# Surrogate-model predictions for known or invented materials

Crystal & Symmetry & Case & Theory & Remark & E(0/+) - E$_{VBM}$ [eV] \\
\hline
lutetium vanadate & I4$_{1}$/amd & fluorine at the oxygen position & ML-r²SCAN with HSE06 band edges & further charges may be stable & 3.3 \\
AgCd$_{2}$GaS$_{4}$ & I$\bar{4}$2m & erbium at the silver position & ML-r²SCAN with HSE06 band edges & further charges may be stable; 4f levels left out & 2.1 \\
Y$_{6}$Mg$_{4}$V$_{2}$GeS$_{18}$ & Pbcm & copper at the magnesium position & ML-r²SCAN+rVV10 with HSE06 band edges & further charges may be stable & 0.4 \\
indium sesquioxide & Ia$\bar{3}$ & antimony at the indium position & ML-r²SCAN with HSE06 band edges & further charges may be stable & 2.5 \\
SrCuGe2Te2O12 & P3121 & Te on Ge's site & ML-DD-RSH-CAM & further charges may be stable & 4.1 \\
CaTiTeO$_{6}$ & P312 & antimony at the tellurium position & ML-hybrid DFT (HSE06) & further charges may be stable & 0.4 \\
MgHg3Te4 & P-43m & interstitial H & ML-DD-RSH-CAM & further charges may be stable & 1.0 \\
GeSiS$_{3}$ & P2$_{1}$/c & antimony at the germanium position & ML-DD-RSH-CAM & further charges may be stable & 2.2 \\
BaSr2O3 & P-3m1 & Ce on Sr's site & ML-hybrid DFT (HSE06) & further charges may be stable & 4.1 \\
HgRh$_{2}$Se$_{4}$ & Fd$\bar{3}$m & iodine at the selenium position & ML-r²SCAN with HSE06 band edges & further charges may be stable & 1.0 \\
V$_{2}$O$_{3}$(SeO$_{3}$)$_{2}$ & P2$_{1}$/c & ruthenium at the vanadium position & ML-hybrid DFT (HSE06) & further charges may be stable & 1.2 \\
yavapaiite-type BaTi(PO$_{4}$)$_{2}$ & - & oxygen vacancy & ML-r²SCAN with HSE06 band edges & further charges may be stable & 3.5 \\
YTeO$_{4}$F & C2/m & selenium at the fluorine position & ML-r²SCAN with HSE06 band edges & further charges may be stable & 2.9 \\
HgCdSeS & R3m & interstitial hydrogen atom & ML-hybrid DFT (HSE06) & further charges may be stable & 0.7 \\
K$_{2}$PbPuS$_{4}$ & P2/m & thulium at the potassium position & ML-r²SCAN+rVV10 with HSE06 band edges & further charges may be stable; 4f levels left out & 1.2 \\
Gd$_{2}$ScAlO$_{6}$ & P2$_{1}$/c & gadolinium antisite on the scandium site & ML-r²SCAN with HSE06 band edges & further charges may be stable & 0.6 \\
Ba2CdTeO6 & R-3 & Cd vacancy & ML-hybrid DFT (HSE06) & further charges may be stable & 0.7 \\
KErO$_{2}$ & R$\bar{3}$m & cobalt at the erbium position & ML-hybrid DFT (HSE06) & further charges may be stable; 4f levels left out & 0.8 \\
ordered Ga$_{0.875}$In$_{0.125}$As & F$\bar{4}$3m & arsenic antisite on the indium site & ML-hybrid DFT (HSE06) & further charges may be stable & 0.8 \\
Ca$_{2}$SiZn$_{2}$P$_{3}$ & P6$_{3}$/mmc & praseodymium at the zinc position & ML-hybrid DFT (HSE06) & further charges may be stable; 4f levels left out & 0.6 \\
zinc tin diarsenide & I$\bar{4}$2d & antimony at the tin position & ML-hybrid DFT (HSE06) & further charges may be stable & 0.7 \\
HfSe3 & P21/m & interstitial H & ML-r²SCAN+rVV10 with HSE06 band edges & further charges may be stable & 0.6 \\
SrZn$_{3}$O$_{4}$ & P$\bar{4}$3m & lithium at the strontium position & ML-hybrid DFT (HSE06) & further charges may be stable & 0.5 \\